Estimated by a model fitted to DFT

Na (100) on a MgAg (110) substrate | estimated r²SCAN+rVV10 | work of separation 0.9 J/m^2
P-6m2 MoP(10-10) on Pm-3n Nb3Sn(110) | estimated r²SCAN+rVV10 | work of separation 4.07 J/m^2
MgAu (110) on a Ca3BiN (110) substrate | estimated r²SCAN+rVV10 (remark: this method failed a lab check: work of separation) | work of separation 0.81 J/m^2
NbIr3 (110) on a Bi2In4S9 (001) substrate | estimated r²SCAN+rVV10 (remark: this method failed a lab check: work of separation) | work of separation 2.82 J/m^2
Ir (111) on a Co2AlSi2 (11-20) substrate | estimated r²SCAN+rVV10 | work of separation 4.56 J/m^2
Ce (001)/ZrC (001) (rock salt type) | estimated r²SCAN+rVV10 (remark: this method has passed no lab check, and failed one on pairs that react) | work of separation 2.31 J/m^2
MgB2 (10-11) on a CrSBr (001) substrate | estimated r²SCAN+rVV10 (remark: this method failed a lab check: work of separation) | work of separation 0.36 J/m^2
Pm-3m HoTl(110) on Fm-3m Li2Te(110) | estimated r²SCAN+rVV10 (remark: this method failed a lab check: work of separation) | work of separation 0.82 J/m^2
P4/nmm Ta2Se(001) on Pm-3m MgAg(100) | estimated r²SCAN+rVV10 | work of separation 0.98 J/m^2
FeNi3 (100) on a BaTiF6 (10-10) substrate | estimated r²SCAN+rVV10 (remark: this method failed a lab check: work of separation) | work of separation 0.66 J/m^2
Fd-3m Pd13Te3(111) on Fm-3m Li2Te(111) | estimated r²SCAN+rVV10 (remark: this method failed a lab check: work of separation) | work of separation 1.38 J/m^2
TaSi2 (10-10) on a Sc2C (01-11) substrate | estimated r²SCAN+rVV10 | work of separation 3.09 J/m^2
Ru4Si3 (001) on an YH2 (111) substrate | estimated r²SCAN+rVV10 | work of separation 2.44 J/m^2
Y5Ge3 (0001) on a WSe2 (0001) substrate | estimated r²SCAN+rVV10 (remark: this method failed a lab check: work of separation) | work of separation 1.09 J/m^2
FeCo (110) on a BaGeF6 (11-20) substrate | estimated r²SCAN+rVV10 (remark: this method failed a lab check: work of separation) | work of separation 0.6 J/m^2
In (110) on a monoclinic ZrO2 (110) substrate | estimated r²SCAN+rVV10 (remark: this method failed a lab check: work of separation) | work of separation 0.74 J/m^2
AgAlS2 (101) on a PdSe (001) substrate | estimated r²SCAN+rVV10 | work of separation 0.89 J/m^2
CuAl2 (101) on a Ti (0001) substrate | estimated r²SCAN+rVV10 | work of separation 3.6 J/m^2
Fm-3m Ag(110) on Fm-3m Ca(110) | estimated r²SCAN+rVV10 | work of separation 1.97 J/m^2
TiSi (210) on a NbTe2 (20-1) substrate | estimated r²SCAN+rVV10 | work of separation 0.8 J/m^2
CuAu (110) on a ZrSi (001) substrate | estimated r²SCAN+rVV10 | work of separation 2.95 J/m^2
LaMg (100) on a SrF2 (110) substrate | estimated r²SCAN+rVV10 (remark: this method failed a lab check: work of separation) | work of separation 0.89 J/m^2
ZrC (100) on a hexagonal MoS2 (0001) substrate | estimated r²SCAN+rVV10 (remark: this method failed a lab check: work of separation) | work of separation 0.58 J/m^2
NdCd (110) on a fcc Co (110) substrate | estimated r²SCAN+rVV10 | work of separation 3.22 J/m^2